## RbNaH14C8N8 in P2_12_12_1
ML-r2SCAN with spin–orbit coupling results
r2SCAN band gap with spin-orbit coupling: 5.2 eV

## YSc2FeAg2Pt2 in R3m
ML-DFT-r2SCAN results
reflectance R(λ_dip): 39 %

## Ra2CaRuO6 in C2/m
ML-DFT-r2SCAN results
transverse wave speed c_T: 2.5 km s⁻¹

## Pt2VPd3 in P4/mmm
ML-DFT-r2SCAN results
ε_2 at 0.75 eV excluding the intraband (Drude) term: 86

## tellurium trioxide (TeO3) in Pbcm, (011)-oriented surface
ML-DFT-r2SCAN results
estimated E_g(surface): 1.0 eV

## LiSr3FeO6 in R-3c
ML-r2SCAN shifted to the HSE06 gap results
n_∞: 2.2

## La3Pt2Pd4 in C2/m
ML-DFT-r2SCAN results
cohesive energy per atom: 5.4 eV/atom

## CaMnO3(001) [Pnma] deposited on MoS2(0001) [P6_3/mmc]
ML-r2SCAN+rVV10 results
interface dipole barrier: 0.2 eV

## CoPt9Sr2 in P4/mmm
ML-DFT-r2SCAN results
universal elastic anisotropy index: 0.23

## Mn7ZnN2 in P4/mmm
ML-DFT-r2SCAN results
reflectivity at 650 nm: 48 %

## Cs2BTe2S in C2/m
ML-r2SCAN+rVV10 shifted to the HSE06 gap results
Δn at 589 nm: 0.9

## LaAlSeO6 in P-31c, at 300 K
ML-DFT-r2SCAN results
heat-capacity-weighted anharmonic phonon linewidth as a percentage of frequency: 1.1